Rough figures, taken from calculations and perturbed at random.

The entry for I4/mmm TaNi2(110) on Cmc21 HfGeTe4(010) (remark: this method failed a lab check: work of separation) records the approximate r²SCAN+rVV10 work of separation per unit area as about 1.65 J m⁻².
Within the approximate r²SCAN+rVV10 approximation, the work of separation per unit area for the cubic YB₁₂(110)/cubic BeSe(110) interface (remark: this method failed a lab check: work of separation) takes the value 1.60 J m⁻².
[approximate r²SCAN+rVV10] The interface separation energy for AgMg(110)/Al-terminated Ti₂AlN(0001) (211 MAX structure) is 2.2 J m⁻².
Modelling R-3m Ba2NF(01-12) on Fm-3m HfO2(111) with approximate r²SCAN+rVV10, one finds that the work of separation per unit area is about 0.38 J m⁻².
The value we adopt for the approximate r²SCAN+rVV10 work of separation per unit area of the orthorhombic YF₃(010)/cubic AlSb(110) interface is about 0.5 J m⁻².
System: R3m ZrCl2(0001) on Fd-3m ZnCr2O4(111); functional: approximate r²SCAN+rVV10; work of separation per unit area: about 0.45 J m⁻².
Note on the cubic Sc₃InN(110)/orthorhombic LaYO₃(001) interface (remark: this method failed a lab check: work of separation): work of separation per unit area with approximate r²SCAN+rVV10 is about 2.13 J m⁻².
The predicted work of separation per unit area for the orthorhombic RuSb₂(110)/cubic Cu₃TaSe₄(110) interface, using approximate r²SCAN+rVV10, is 0.5 J m⁻².
When the cubic NdSe(100)/cubic ScNiSb(100) interface (remark: this method failed a lab check: work of separation) is treated with approximate r²SCAN+rVV10, the work of separation per unit area is about 1.4 J m⁻².
Next is Fm-3m Al(111) on C2/m CoGe(100), where approximate r²SCAN+rVV10 puts the work of separation per unit area at about 2.32 J m⁻².
At the approximate r²SCAN+rVV10 level, the work of separation per unit area for the InSe(0001) [P6₃/mmc]/cubic SiC₂N₄(100) interface is about 0.38 J m⁻².
Question: For the cubic NbC(100)/tetragonal CsAuCl₃(001) interface (remark: this method failed a lab check: work of separation), what is the work of separation per unit area in approximate r²SCAN+rVV10? Answer: about 0.23 J m⁻².
With approximate r²SCAN+rVV10, the work of separation per unit area for the orthorhombic Ru₅Si₃(010)/rhombohedral YOF(0001) interface (remark: this method failed a lab check: work of separation) is 0.50 J m⁻².
